Machine-learning estimates, not calculations

| Compound | Symmetry | System | Method | Result |
|---|---|---|---|---|
| alpha-quartz SiO2 | - | Cr–Sb defect pair (Cr(i)–Sb(Si)) | ML-predicted HSE06 | Eb (Fermi energy at mid-gap, positive means attraction) 0.98 eV |
| alpha-quartz GeO2 | P3_121, trigonal | germanium divacancy (v(Ge)–v(Ge)) | surrogate HSE06 | Eb (neutral defects, positive means attraction) 2.2 eV |
| ZnSe | - | Mn–Cl defect pair (Mn(i)–Cl(Se)) | ML-predicted HSE06 | Eb (Fermi energy at mid-gap, positive means attraction) -0.17 eV |
| 2H-MoS2 | P6_3/mmc, hexagonal | vacancy–Al defect pair (v(S)–Al(Mo)) | ML-predicted HSE06 | Eb ((Al(Mo)–v(S))⁻³ from Al(Mo)⁻² + v(S)⁻¹, positive means attraction) 0.14 eV |
| zinc-blende SiGe | F-43m, cubic | vacancy–N defect pair (v(Ge)–N(Si)), long-range-ordered alloy | ML-predicted HSE06 | Eb (neutral defects, positive means attraction) 1.68 eV |
| GaAs | - | Li–vacancy defect pair (Li(i)–v(As)) | ML-estimated HSE06 | Eb ((v(As)–Li(i))⁰ from v(As)⁻¹ + Li(i)⁺¹, positive means attraction) 0.77 eV |
| monoclinic Ga2O3 | - | Mo–Hf defect pair (Mo(Ga)–Hf(Ga)) | ML-estimated HSE06 | Eb ((Hf(Ga)–Mo(Ga))⁺¹ from Hf(Ga)⁺¹ + Mo(Ga)⁰, positive means attraction) 0.07 eV |
| polar orthorhombic HfO2 | Pca2_1, orthorhombic | Mn–B defect pair (Mn(Hf)–B(Hf)) | ML-HSE06 | Eb ((B(Hf)–Mn(Hf))⁻³ from B(Hf)⁻¹ + Mn(Hf)⁻², positive means attraction) 0.05 eV |
| 2H-WS2 | - | Na–Ba defect pair (Na(i)–Ba(W)) | ML-estimated HSE06 | Eb ((Ba(W)–Na(i))⁰ from Ba(W)⁻¹ + Na(i)⁺¹, positive means attraction) 0.71 eV |
| α-Al2O3 | R-3c | interstitial Al next to interstitial O | ML-predicted HSE06 | Eb ((Al(i)–O(i))⁺¹ from Al(i)⁺³ + O(i)⁻², positive means attraction) 3.96 eV |
| zinc-blende CdTe | F-43m | P on Te's site next to interstitial vanadium (V, which isn't a vacancy) | ML-HSE06 | Eb (neutral defects, positive means attraction) 2.15 eV |
| hexagonal BN | - | H–Co defect pair (H(i)–Co(i)) | surrogate HSE06 | Eb (Fermi energy at the conduction band edge, positive means attraction) 0.57 eV |